Surrogate-model predictions

crystal; symmetry; case; functional; remark; result
monoclinic HfO2; -; Fe on Hf's site next to Lu on Hf's site; ML-predicted HSE06; shallow levels aren't counted; ε(0/-1) above the valence band maximum 0.97 eV
β-Ga2O3; -; F interstitial paired with an extra, interstitial Fe atom; surrogate HSE06; shallow levels aren't counted; 0/-1 level, VBM-referenced 4.12 eV
monoclinic ZrO2; P21/c; N at a site normally held by O paired with an empty Zr lattice site at nearest-neighbour distance; surrogate HSE06; -; complex binding energy with E_F at the conduction band's bottom -0.85 eV
zinc-blende SiGe; F-43m; carbon on the silicon site paired with platinum replacing a germanium atom, an ordered alloy; ML-predicted HSE06; shallow levels aren't counted; transition level above valence band (0/-1) 0.71 eV